Estimates from a network trained on simulations for possibly hypothetical materials.

At the ML-r2SCAN with HSE06's shift level, a-SiMgON (31.4 at.% Si, 5.5 at.% Mg, 52.3 at.% O and 10.7 at.% N) (remark: a learned potential made the glass; this method failed a lab check) shows an estimated optical gap E_opt from Tauc extrapolation of 5.92 eV.
According to ML-r2SCAN with HSE06's shift, amorphous Ti62Ta23Si10Nb5 oxide (remark: a learned potential made the glass; this method failed a lab check) has an estimated optical gap E_opt from Tauc extrapolation of 4.18 eV.
According to ML-r2SCAN with HSE06's shift, amorphous Y51Ti49 oxynitride with 69% N (remark: a learned potential made the glass; this method failed a lab check) has an estimated optical gap E_opt from Tauc extrapolation of 2.96 eV.
According to ML-r2SCAN with HSE06's shift, amorphous As35Si36Te29 (remark: a learned potential made the glass; this method failed a lab check) has an estimated optical gap E_opt from Tauc extrapolation of 1.01 eV.
At the ML-r2SCAN with HSE06's shift level, amorphous Zr74Si16Lu10 oxide (remark: a learned potential made the glass; this method failed a lab check) shows an estimated optical gap E_opt from Tauc extrapolation of 5.23 eV.
At the ML-r2SCAN with HSE06's shift level, amorphous Si47Ge28Al25 oxide (remark: a learned potential made the glass; this method failed a lab check) shows an estimated optical gap E_opt from Tauc extrapolation of 5.38 eV.
According to ML-r2SCAN with HSE06's shift, amorphous Mo50Nb40Si10 oxide (remark: a learned potential made the glass; this method failed a lab check) has an estimated optical gap E_opt from Tauc extrapolation of 4.00 eV.
At the ML-r2SCAN with HSE06's shift level, a-SiBaAlON (19.8 at.% Si, 14.6 at.% Ba, 8.6 at.% Al, 36.4 at.% O and 20.5 at.% N) (remark: a learned potential made the glass; this method failed a lab check) shows an estimated optical gap E_opt from Tauc extrapolation of 4.27 eV.
At the ML-r2SCAN with HSE06's shift level, amorphous Fe53Si27Hf20 oxynitride with 20% N (remark: a learned potential made the glass; this method failed a lab check) shows an estimated optical gap E_opt from Tauc extrapolation of 3.82 eV.
At the ML-r2SCAN with HSE06's shift level, amorphous Si75B25 oxynitride with 24% N (remark: a learned potential made the glass; this method failed a lab check) shows an estimated optical gap E_opt from Tauc extrapolation of 5.66 eV.
At the ML-r2SCAN with HSE06's shift level, amorphous silicon germanium aluminum oxide (Ge/(Si+Ge+Al) = 0.25, Al/(Si+Ge+Al) = 0.18) (remark: a learned potential made the glass; this method failed a lab check) shows an estimated optical gap E_opt from Tauc extrapolation of 5.59 eV.
According to ML-r2SCAN with HSE06's shift, amorphous Sb36Ga36In8Se20 (remark: a learned potential made the glass; this method failed a lab check) has an estimated optical gap E_opt from Tauc extrapolation of 0.38 eV.
At the ML-r2SCAN with HSE06's shift level, a-SiTaON (17.9 at.% Si, 17.9 at.% Ta, 32.1 at.% O and 32.1 at.% N) (remark: a learned potential made the glass; this method failed a lab check) shows an estimated optical gap E_opt from Tauc extrapolation of 3.43 eV.
According to ML-r2SCAN with HSE06's shift, amorphous Si35Ge19Se23Te23 (remark: a learned potential made the glass; this method failed a lab check) has an estimated optical gap E_opt from Tauc extrapolation of 1.07 eV.
According to ML-r2SCAN with HSE06's shift, a-Se-Si-Te (35 at.% Si and 2 at.% Te, balance Se) (remark: a learned potential made the glass; this method failed a lab check) has an estimated optical gap E_opt from Tauc extrapolation of 2.53 eV.
At the ML-r2SCAN with HSE06's shift level, amorphous Ge44Te41Se15 (remark: a learned potential made the glass; this method failed a lab check) shows an estimated optical gap E_opt from Tauc extrapolation of 0.47 eV.
According to ML-r2SCAN with HSE06's shift, a-Te-Ge-Si (16 at.% Ge and 6 at.% Si, balance Te) (remark: a learned potential made the glass; this method failed a lab check) has an estimated optical gap E_opt from Tauc extrapolation of 0.65 eV.
According to ML-r2SCAN with HSE06's shift, a-ZrSiON (31.5 at.% Zr, 6.9 at.% Si, 30.8 at.% O and 30.8 at.% N) (remark: a learned potential made the glass; this method failed a lab check) has an estimated optical gap E_opt from Tauc extrapolation of 3.18 eV.
According to ML-r2SCAN with HSE06's shift, amorphous Hf54Zr33Si13 oxide (remark: a learned potential made the glass; this method failed a lab check) has an estimated optical gap E_opt from Tauc extrapolation of 5.35 eV.
According to ML-r2SCAN with HSE06's shift, a-AlSiON (23.3 at.% Al, 19.9 at.% Si, 21 at.% O and 35.8 at.% N) (remark: a learned potential made the glass; this method failed a lab check) has an estimated optical gap E_opt from Tauc extrapolation of 4.71 eV.
At the ML-r2SCAN with HSE06's shift level, amorphous Al53Zr24W23 oxynitride with 47% N (remark: a learned potential made the glass; this method failed a lab check) shows an estimated optical gap E_opt from Tauc extrapolation of 3.34 eV.
At the ML-r2SCAN with HSE06's shift level, amorphous Sb54Ge13S20Te13 (remark: a learned potential made the glass; this method failed a lab check) shows an estimated optical gap E_opt from Tauc extrapolation of 0.35 eV.
According to ML-r2SCAN with HSE06's shift, amorphous lanthanum titanium hafnium oxide (La₀.₈₂Ti₀.₁₅Hf₀.₀₃O₁.₅₉) (remark: a learned potential made the glass; this method failed a lab check) has an estimated optical gap E_opt from Tauc extrapolation of 4.69 eV.
According to ML-r2SCAN with HSE06's shift, a-SiHfON (27.2 at.% Si, 12.8 at.% Hf, 20.4 at.% O and 39.6 at.% N) (remark: a learned potential made the glass; this method failed a lab check) has an estimated optical gap E_opt from Tauc extrapolation of 3.86 eV.
According to ML-r2SCAN with HSE06's shift, amorphous niobium lanthanum titanium magnesium oxide (La/(Nb+La+Ti+Mg) = 0.26, Ti/(Nb+La+Ti+Mg) = 0.08, Mg/(Nb+La+Ti+Mg) = 0.07) (remark: a learned potential made the glass; this method failed a lab check) has an estimated optical gap E_opt from Tauc extrapolation of 4.38 eV.
According to ML-r2SCAN with HSE06's shift, amorphous niobium zirconium oxide (Nb₀.₉₅Zr₀.₀₅O₂.₄₇₅) (remark: a learned potential made the glass; this method failed a lab check) has an estimated optical gap E_opt from Tauc extrapolation of 4.14 eV.
At the ML-r2SCAN with HSE06's shift level, amorphous Si70Ge19B11 oxide (remark: a learned potential made the glass; this method failed a lab check) shows an estimated optical gap E_opt from Tauc extrapolation of 6.31 eV.
At the ML-r2SCAN with HSE06's shift level, amorphous P5Al7Te42S46 (remark: a learned potential made the glass; this method failed a lab check) shows an estimated optical gap E_opt from Tauc extrapolation of 0.76 eV.
At the ML-r2SCAN with HSE06's shift level, amorphous hafnium lanthanum barium aluminum oxide (La/(Hf+La+Ba+Al) = 0.21, Ba/(Hf+La+Ba+Al) = 0.11, Al/(Hf+La+Ba+Al) = 0.08) (remark: a learned potential made the glass; this method failed a lab check) shows an estimated optical gap E_opt from Tauc extrapolation of 5.52 eV.
At the ML-r2SCAN with HSE06's shift level, amorphous aluminum germanium calcium oxide (Al₀.₈₁Ge₀.₁₁Ca₀.₀₈O₁.₅₁₅) (remark: a learned potential made the glass; this method failed a lab check) shows an estimated optical gap E_opt from Tauc extrapolation of 5.02 eV.
At the ML-r2SCAN with HSE06's shift level, amorphous Fe62Ta38 oxide (remark: a learned potential made the glass; this method failed a lab check) shows an estimated optical gap E_opt from Tauc extrapolation of 4.18 eV.
According to ML-r2SCAN with HSE06's shift, amorphous silicon boron aluminum oxide (B/(Si+B+Al) = 0.27, Al/(Si+B+Al) = 0.09) (remark: a learned potential made the glass; this method failed a lab check) has an estimated optical gap E_opt from Tauc extrapolation of 7.77 eV.